Values estimated by a neural network for real and hypothetical materials

With ML-HSE, we obtain for orthorhombic BeSc₂Se₄ (space group #62) a predicted band gap with spin-orbit coupling of 1.9 eV. Calculations on triclinic Hf₃ZrMn₄As₈ (space group #2) with ML-r²SCAN yield a predicted band gap with spin-orbit coupling of 0.0 eV. Calculations on Ca3Po2Ge6S13 (space group P4/mmm) with ML-r²SCAN yield a predicted band gap with spin-orbit coupling of 0.9 eV. Calculations on MnSn3Te4 (space group Cm) with ML-r²SCAN yield a predicted band gap with spin-orbit coupling of 0.4 eV.